Calculated results with some random noise added

Crystal	Space group	System	Method	Remark	Result
m-ZrO2	-	C on O's site next to Sc on Zr's site	approximate HSE06	C_O(+6) may not be converged	reaction energy gain for C_O(+6) + Sc_Zr(-1) → C_O–Sc_Zr(+5) 1.14 eV
α-quartz SiO2	-	nearest-neighbor pair of a missing oxygen atom and nitrogen at an oxygen site	approximate HSE06	N_O–v_O(+2) has rearranged away from the named sites	binding energy at E_F = the valence band's top -0.39 eV
Hf0.5Zr0.5O2 in hafnia's polar orthorhombic form, with Hf and Zr in alternate (001) planes	-	Ga_Hf-N_O pair	approximate HSE06	Ga_Hf–N_O(+4) has rearranged away from the named sites; the host may rearrange around N_O(+5); N_O(+5) may not be converged	fixed-charge binding energy for Ga_Hf(-1) + N_O(+5) → Ga_Hf–N_O(+4) 2.95 eV
silicon	-	substitutional As on the Si site directly beside the N interstitial	approximate HSE06	-	binding energy (positive if they attract) (As_Si(+1) + N_i(-1) → As_Si–N_i(0)) 0.95 eV
4H-SiC	-	F_C-P_C pair	approximate HSE06	-	complex binding energy, F_C(0) + P_C(+1) → F_C–P_C(+1) 1.02 eV
germanium	-	nearest-neighbor pair of P in place of one Ge atom and As replacing a Ge atom	approximate HSE06	-	reaction energy gain for As_Ge(+1) + P_Ge(+1) + e⁻ → As_Ge–P_Ge(+1) 0.2 eV
zincite (ZnO)	-	substitutional Li on the Zn site as a nearest neighbour of Al substituting for Zn	approximate HSE06	Li_Zn probably holds its hole too weakly here	binding energy (positive if they attract) (Al_Zn(+1) + Li_Zn(-1) → Al_Zn–Li_Zn(0)) 0.59 eV
beta-Si3N4	P63/m	P_Si-O_i complex	approximate HSE06	the host may rearrange around O_i(-2)	complex binding energy, P_Si(+1) + O_i(-2) → P_Si–O_i(-1) 2.48 eV
zinc-blende GaAs	F-43m	Cu_Ga substitution next to O substituting for As	approximate HSE06	-	binding energy, neutral complex from neutral partners 2.36 eV
SiGe, ordered as zinc blende (the real alloy is random)	-	vacancy on the Si site beside a Sn atom occupying a Ge site	approximate HSE06	Sn_Ge(0) can rearrange into a lower defect	binding energy evaluated at mid-gap 0.75 eV
α-Al2O3	-	Hf on the Al site next to a Mg_Al substitution	approximate HSE06	-	binding energy (positive if they attract) (Fermi level at mid-gap) 0.61 eV
hexagonal GaN	-	one C atom in place of a host Ga atom paired with one O atom in place of a host N atom at nearest-neighbour distance	approximate HSE06	-	binding energy of the pair in charge state +2 0.41 eV
BN	F-43m	missing B atom beside a Mg_B substitution	approximate HSE06	Mg_B–v_B(+1) can rearrange into a lower defect; the host may rearrange around Mg_B–v_B(+1); Mg_B–v_B can rearrange into a lower defect	binding energy (positive if they attract) (Fermi level at the valence band's top) 1.23 eV
fluorite CaF2	-	V_F defect with Na on the Ca sublattice as its nearest neighbour	approximate HSE06	-	binding energy for Na_Ca(-1) + v_F(-1) → Na_Ca–v_F(-2) -1.1 eV
MgO	Fm-3m	B_Mg-Ga_Mg complex	approximate HSE06	-	complex binding energy with E_F at mid-gap -0.24 eV
C	Fd-3m	Al on C's site next to Al on C's site	approximate HSE06	-	charge-conserving binding energy for Al_C(-1) + Al_C(-1) → Al_C–Al_C(-2) -3.57 eV
ferroelectric orthorhombic HfO2	-	Zr atom occupying a Hf site beside La substituting for Hf	approximate HSE06	-	binding energy when E_F lies at the conduction band's bottom -0.76 eV
rhombohedral LaAlO3	R-3c	1NN complex of the N-on-O substitution with N substituting for O	approximate HSE06	-	binding energy associated with N_O(0) + N_O(+1) → N_O–N_O(+1) 1.75 eV
cubic Sc2O3	Ia-3	V_O vacancy beside a F atom occupying an O site	approximate HSE06	-	binding energy of the -3 complex -0.49 eV
cubic BAs	F-43m	Si_As-H_i complex	approximate HSE06	-	reaction energy gain for Si_As(-1) + H_i(+1) → Si_As–H_i(0) 1.43 eV
zinc-blende AlAs	-	Si atom occupying an Al site beside C substituting for As	approximate HSE06	-	binding energy (positive if they attract) (C_As(-1) + Si_Al(+1) → C_As–Si_Al(0)) 0.14 eV
β-Ga2O3	-	N on O's site next to N on O's site	approximate HSE06	-	binding energy with pair and constituents neutral 2.49 eV
rutile SnO2	P42/mnm	Sb on Sn's site next to a vacancy of Sn	approximate HSE06	Sb_Sn–v_Sn can rearrange into a lower defect; v_Sn(-4) may not be converged; v_Sn can rearrange into a lower defect	energy gain upon Sb_Sn(+1) + v_Sn(-4) → Sb_Sn–v_Sn(-3) 1.68 eV
cubic Y2O3	-	1NN complex of substitutional N on the O site with the Ge_Y substitutional defect	approximate HSE06	-	defect-pair binding energy for Ge_Y(-1) + N_O(-1) → Ge_Y–N_O(-2) 0.85 eV